At the ML-r²SCAN level, rhombohedral Rb2BaAu4 in R-3m shows a shear modulus G of 5.3 GPa.
At the ML-r2SCAN+rVV10 with HSE06 band edges level, P-3m1 Mg3Nb6O11(11-20) on Fd-3m CoAl2O4(100) shows an Ev(Mg3Nb6O11) - Ev(CoAl2O4) of 2.06 eV.